At the ML model of the study of adsorption in HSE06+D4 (starting from r2SCAN's structures) level, the (100) facet of NiZn in P2_13, No. 198 shows an oxygen adsorption energy E_ads at the HSE06-D4 level of 0.30 eV.